A fitted model's guesses:

Compound  Symmetry  System  Method  Surface energy [J/m²]
monoclinic Y₂SiS₅(100) surface  P2₁/c  -  ML-DFT-r2SCAN  0.5
K2MgSiTe4  I-42m  (001) surface  ML-DFT-PBEsol  0.3
BaNb2O6  C2221  (023) surface  ML-DFT-r2SCAN  0.9
triclinic La₈Cr₇GaO₂₄(021) surface  P1̄  -  ML-r²SCAN+U  1.5